# ML estimates for materials that may not exist (not calculations)

Compound	Symmetry	System	Method	Remark	Result
PbTe(111)/SrBiO₃(011) interface, fit 2	-	-	ML-r²SCAN+rVV10 with HSE06 band edges	-	Ev(PbTe) - Ev(SrBiO₃) 0.69 eV
Pt₃Zr/amorphous HfSiO₄ interface	-	-	ML-r2SCAN	a learned potential made the glass; this method failed a lab check	metal gate effective work function 4.78 eV
Cr impurity in Cu at T = 900 K	-	-	ML-r2SCAN	-	segregation free energy at grain boundaries (ΔF_seg) -0.30 eV
single-layer BiOI/NiSi₂(111)	-	-	ML-r²SCAN+rVV10	-	ideal work of separation (unrelaxed) 0.28 J/m²
Tl(0001) on NaCl(001) (rock salt structure)	-	-	ML-r²SCAN+rVV10	this method failed a lab check	W_sep 0.26 J/m²
Ge8 In2 N14 Pb1 Sr1	P3	-	ML-r2SCAN	-	estimated bandgap energy 2.09 eV
Ge/InₓGa₁₋ₓAs (x = 0.625) on In₀.₂₅Al₀.₇₅As(110)	-	-	ML-HSE06 + SOC	this method failed a lab check	Ev(Ge) - Ev(In₀.₆₂₅Ga₀.₃₇₅As) 0.45 eV
Bi3 Mg2 O14 Sb3	R-3m	-	ML-HSE06	-	estimated bandgap energy 4.06 eV
In₁₀S₉₀ glass	-	-	ML-r²SCAN+rVV10	a learned potential made the glass	ΔEf -0.06 eV/atom
Os₃Ir/amorphous HfO₂ interface	-	-	ML-r2SCAN	a learned potential made the glass	work of separation W_sep without relaxation 2.17 J/m²
C12H12Br2MgI4O6	Fdd2	-	ML-r²SCAN+rVV10	-	conduction-band effective mass 5.2 m₀
C2 Ge2 Nb3 Zr1	P3m1	neutral point defect V_Zr, μ_Zr at the Zr-rich limit	ML-r2SCAN	-	formation enthalpy 3.93 eV
Ir1 Rh1 Zn2	Fm-3m	-	ML-HSE06	-	estimated bandgap energy 0.00 eV
O4 Sm2 Y1	Pnma	-	ML-r²SCAN+rVV10	4f levels left out	estimated bandgap energy 0.00 eV
Al1 B1 Be1 S4	I-4	point defect Sᵢ, optimal growth conditions for forming the defect	ML-r²SCAN with HSE06 band edges	further charges may be stable	midgap formation energy 2.77 eV
Sr6Ir5O15	R32	-	ML-r2SCAN	-	conduction-band effective mass 15.9 m₀